Machine-learning estimates, not calculations

With ML-predicted HSE06, we obtain for a nearest-neighbor pair of a nitrogen interstitial and aluminum substituting for hafnium in monoclinic HfO2 a pair binding energy for a Fermi level at the conduction band's bottom of -0.15 eV.